Surrogate-model predictions

Formula & Space group & System & Functional & Migration barrier [eV] \\
\hline
zincblende zinc selenide & - & As_i migration, q=-1 & estimated r2SCAN meta-GGA & 0.71 \\
3C-silicon carbide & - & V_Si-mediated Zr_Si diffusion, q=0 & ML-estimated HSE06 hybrid DFT & 5.75 \\
wurtzite gallium nitride & - & Cr_i migration, q=+4 & ML-estimated r2SCAN meta-GGA & 1.87 \\
tetragonal zirconia & - & C_i migration, q=+4 & ML-r2SCAN meta-GGA & 1.39 \\
cuprite cuprous oxide & - & Ar_i migration, q=0 & estimated r2SCAN meta-GGA & 0.29 \\
BeO & P63mc & Sb migration by the interstitial mechanism, wurtzite, charge +1 & ML-r2SCAN meta-GGA & 1.68 \\
Y2O3 & Ia-3 & Cl migration by the vacancy mechanism, bixbyite, on O's site, paired with a vacancy of O, charge -1 & surrogate r2SCAN meta-GGA & 2.9 \\
zincblende gallium antimonide & - & V_Ga-mediated Na_Ga diffusion, q=-1 & surrogate r2SCAN meta-GGA & 1.87 \\
bulk 2H-tungsten disulfide & - & Zr_i migration, q=+1 & estimated r2SCAN meta-GGA & 1.52 \\
zincblende cadmium telluride & - & Sn_i migration, q=+4 & ML-r2SCAN meta-GGA & 1.37 \\
HfO2 & Pca21 & Pd migration by the interstitial mechanism, polar orthorhombic, charge +2 & ML-r2SCAN meta-GGA & 2.23 \\
zincblende boron nitride & - & Co_i migration, q=0 & ML-estimated HSE06 hybrid DFT & 0.73 \\
Ga2O3 & C2/m & Pd migration by the interstitial mechanism, β-phase, charge 0 & estimated r2SCAN meta-GGA & 0.31 \\
zircon-type ZrSiO4 & - & Pd_i migration, q=+2 & ML-predicted r2SCAN meta-GGA & 0.84 \\
ZnTe & F-43m & In migration by the interstitial mechanism, zinc-blende, charge +3 & surrogate r2SCAN meta-GGA & 1.16 \\
θ-alumina & - & V_Al-mediated Sr_Al diffusion, q=-4 & estimated r2SCAN meta-GGA & 2.97 \\
Nb & Im-3m & He migration by the interstitial mechanism, bcc & ML-r2SCAN meta-GGA & 0.32 \\
rutile germanium dioxide & - & H_i migration, q=-1 & ML-estimated HSE06 hybrid DFT & 0.68 \\
Si & Fd-3m & Ta migration by the interstitial mechanism, diamond-cubic, charge +2 & ML-estimated r2SCAN meta-GGA & 2.33 \\
zincblende indium phosphide & - & V_P-mediated Cl_P diffusion, q=-1 & ML-estimated HSE06 hybrid DFT & 2.29 \\
anatase titanium dioxide & - & V_Ti-mediated Re_Ti diffusion, q=-1 & ML-r2SCAN meta-GGA & 2.79 \\
rhombohedral yttrium oxyfluoride & - & V_Y-mediated La_Y diffusion, q=-3 & ML-r2SCAN meta-GGA & 3.16 \\
ZnO & P63mc & Ag migration by the interstitial mechanism, wurtzite, charge +2 & ML-estimated r2SCAN meta-GGA & 0.55 \\
α-quartz silica & - & Zr_i migration, q=+4 & ML-estimated r2SCAN meta-GGA & 1.01 \\